ML-r²SCAN predicts that amorphous 47.7Al2O3·48.5SiO2·3.8Y2O3 (remark: a learned potential made the glass) has a formation energy per atom of -3.09 eV atom⁻¹.
ML-r²SCAN gives a-(SnO2)0.63(SiO2)0.21(GeO2)0.16 (remark: a learned potential made the glass) a static dielectric constant ε0 of 11.0.
ML-r2SCAN with HSE06 band edges predicts that a missing aluminum atom in Al2Se4SiZn (No. 31) (remark: further charges may be stable) has a (0/−) thermodynamic transition level above the valence band edge of 0.63 eV.
ML-r2SCAN+rVV10 with HSE06 band edges gives an InTe(100) (Fm-3m) contact on B4C(010) (Cm) (remark: this method failed a lab check) an electron barrier height of 2.09 eV.
ML-r2SCAN+D3 gives a-Ge25Te42S33 (remark: a learned potential made the glass) an estimated band gap (tail states excluded) of 1.28 eV.
ML-r²SCAN predicts that BeIn2O6Ti (No. 2) has an estimated E_gap of 3.14 eV.
ML-r2SCAN+rVV10 with HSE06 band edges predicts that MgTe(10-10) (P63mc) deposited on AlP(110) (F-43m) has a valence-band edge of MgTe above that of AlP of 0.23 eV.
ML-r2SCAN+rVV10 with HSE06 band edges predicts that an AuAl2(111) contact to monolayer phosphorene (remark: this method failed a lab check) has an electron barrier height of 0.42 eV.
ML-r²SCAN gives the (11-22) face of Ga3Zr5 (No. 193) a work function Φ of 3.79 eV.
ML-r2SCAN with hybrid band edges gives a film of Ga0.6Y0.4O1.5 on Si (remark: a learned potential made the glass; this method failed a lab check) a conduction-band edge of Ga0.6Y0.4O1.5 above that of Si of 0.45 eV.
ML-HSE06 with spin–orbit coupling gives In0.125Ga0.875As/InP on GaAs(110) (remark: this method failed a lab check) a valence-band edge of In0.125Ga0.875As above that of InP of 0.29 eV.
ML-r2SCAN+rVV10 gives monolayer MoSSe (Se side down) on HfN(100) a rigid work of separation of 1.19 J/m².
ML-r²SCAN gives La5S2 (No. 15) a formation enthalpy of -1.26 eV atom⁻¹.
ML-DD-RSH-CAM gives Si on Ga's site in Y3Ga5O12 (Ia-3d) (remark: further charges may be stable) a (+/0) thermodynamic transition level above the valence band edge of 6.74 eV.
ML-r2SCAN+rVV10 with HSE06 band edges predicts that aluminum replacing niobium in Ag2Li2NbRb2Se8Ta (No. 148) (remark: further charges may be stable) has a (0/−) thermodynamic transition level above the valence band edge of 0.57 eV.
ML-r2SCAN+rVV10 with HSE06 band edges gives an Au(110) contact to monolayer ZrS3 (remark: this method failed a lab check) an electron barrier height of 0.11 eV.
ML-r²SCAN predicts that the (100) face of indium tantalate (No. 125) has a surface energy of 1.07 J/m².
ML-HSE predicts that the (011) face of NbOP3Sr3 (No. 62) (from the bulk band edges) has an ionization potential of 4.07 eV.
ML-HSE gives O8Pt3Ra2 (No. 156) an electronic contribution to the dielectric constant of 4.72.
ML-DD-RSH-CAM predicts that a missing antimony atom in MgPSbSi (No. 24) (remark: further charges may be stable) has a (0/−) thermodynamic transition level above the valence band edge of 0.84 eV.
ML-r²SCAN gives Ba4Ge4Mg4O24TcTe2 (No. 166) an electron band mass of 4.4 m_e.
ML-r2SCAN with HSE06 band edges gives Nb3Au on InGaAs2(001) (remark: this method failed a lab check) an electron barrier height of -0.06 eV.
ML-r²SCAN predicts that the (100) face of Ga2O3Ta (No. 7) has a work function Φ of 4.25 eV.
ML-r²SCAN predicts that Fe6GaSn (No. 164) has an electron-phonon resistivity at 300 K of 20.5 uOhm cm.
ML-r2SCAN+rVV10 predicts that LiBr(110) (Fm-3m)/LiZnN(110) (F-43m) (remark: this method failed a lab check) has a work of interfacial separation of 0.76 J/m².
ML-r²SCAN predicts that Co on GaN(0001) has an interfacial energy of 2.78 J/m².
ML-r²SCAN predicts that SiO2/HfO2 (amorphous, oxide dipole layer with Sn/Bi = 75/25) (remark: a learned potential made the glass; this method failed a lab check; the HfO2 is largely crystalline) has a threshold voltage shift of -0.212 V.
ML-r²SCAN predicts that CaFe15Ni3Ag5 (P4/mmm) has an estimated E_gap of 0.00 eV.
ML-r²SCAN predicts that Li4CoGa2 (R-3m) has a bulk modulus K of 40.9 GPa.
ML-r²SCAN predicts that the (0001) face of KNO2Ti2 (No. 194) has a work function Φ of 2.67 eV.
an ML model of the study of adsorption in HSE06 (starting from r2SCAN's structures) gives the (102) surface of ZnS (Pnma) a hydrogen adsorption energy calculated with the HSE06 hybrid functional of 1.70 eV.
ML-r²SCAN predicts that a-Al41As8Te33Se18 (remark: a learned potential made the glass) has a static dielectric constant ε0 of 11.7.